- Ti4Zn3Sb9O23 (No. 2): ML-DFT-r2SCAN formation energy -1.96 eV/atom
- Cr3PdP4 (No. 6): ML-DFT-r2SCAN formation energy -0.45 eV/atom